# Machine-learning estimates for known or invented materials (not first-principles results)

crystal & space group & system & theory & remark & result \\
\hline
SrCa₃Ti₃InIr₂ & No. 12 & - & ML-r2SCAN & - & ħω_p 1.93 eV \\
hafnium oxide with a largely disordered CuRu overlayer, with 2 O/nm² at the interface & - & - & ML-r2SCAN & a learned potential made the glass; this method failed a lab check & Φ_m,eff 4.79 eV \\
potassium tantalate/lanthanum yttrium oxide heterojunction, pseudomorphic on Ba₀.₅Pb₀.₅Zr₀.₂₅Sn₀.₇₅O₃(001) & - & - & an ML model of a dielectric-dependent hybrid+SOC & this method failed a lab check & VBO (first layer relative to the second layer) 0.23 eV \\
Sc₆TiZnGa₈Co₈ & No. 36 & - & ML-r2SCAN & - & ħω_p 1.93 eV \\
ZrPd₂ & No. 139 & - & ML-PBEsol & - & shear modulus of elasticity 40.5 GPa \\
Mo₄O₅ & No. 137 & neutral O vacancy, O-rich & ML-r2SCAN & - & ΔE_f 4.48 eV \\
ZnTe & No. 186 & interstitial Al atom, in the growth that favours it most & ML-r2SCAN+rVV10 with HSE06 band edges & further charges may be stable & energy of defect formation with the Fermi level at the gap centre 2.67 eV \\
U₅Pd₁₅S₃₂ & No. 216 & - & ML-HSE06 & - & predicted E_gap 0.08 eV \\
BaCa₂Ga₂ & No. 12 & - & ML-r2SCAN & - & predicted E_gap 0.00 eV \\
Sc₂NiTiO₆ & No. 148 & - & ML-HSE06 & - & predicted E_gap 4.43 eV \\
In0.5625Ga0.4375As/In0.4375Al0.125Ga0.4375As0.75Sb0.25 on GaSb(001) & - & - & ML-HSE06+SOC & this method failed a lab check & CBO (second layer relative to the first layer) 0.25 eV \\
β-(Al₀.₆₂₅Ga₀.₃₇₅)₂O₃/β-Al₁.₂₅In₀.₂₅Ga₀.₅O₃ heterojunction, pseudomorphic on β-Al₁.₂₅In₀.₅Ga₀.₂₅O₃(001) & - & - & an ML model of a dielectric-dependent hybrid+SOC & this method failed a lab check & VBO (first layer relative to the second layer) 0.03 eV \\
Hf3Zr3O10S2 & P-1 & - & ML-r2SCAN & - & shear modulus of elasticity 90 GPa \\
La₆RhAl₂ & No. 189 & - & ML-r2SCAN & - & bulk modulus B_0 41.9 GPa \\
NiTi₇O₁₆ & No. 11 & - & ML-HSE06 & - & predicted E_gap 2.13 eV \\
Zr₃Ga₃Ni₂IrPd₃ & No. 216 & - & ML-r2SCAN & - & bulk modulus B_0 170 GPa \\